These calculated values have been blurred a little, so none is exact

Compound & Symmetry & Case & Theory & Remark & Result \\
\hline
monoclinic ZrO2 & P21/c & Al on Zr's site next to Ca on Zr's site & approximate HSE06 & the host may rearrange around Al_Zr–Ca_Zr(0); the host may rearrange around Al_Zr–Ca_Zr(-1) & acceptor level (0/-1) below E$_{c}$ 4.22 eV \\
alpha-quartz silicon dioxide & #154 & F atom occupying an O lattice site & approximate HSE06 & - & transition level (+1/-1) below E$_{c}$ 2.49 eV \\
wurtzite gallium(III) nitride & - & O–vacancy complex (O$_{\mathrm{N}}$–V$_{\mathrm{Ga}}$) & approximate HSE06 & - & donor ionization energy (+1/0) 2.69 eV \\
monoclinic hafnia & - & C–Ca complex (C$_{\mathrm{O}}$–Ca$_{\mathrm{Hf}}$) & approximate HSE06 & the host may rearrange around C_O–Ca_Hf(+1) & donor ionization energy (+1/0) 2.61 eV \\
4H-silicon carbide & - & N–vacancy complex (N$_{\mathrm{C}}$–V$_{\mathrm{Si}}$) & approximate HSE06 & N_C–v_Si can rearrange into a lower defect & acceptor level (0/-1) below E$_{c}$ 1.32 eV \\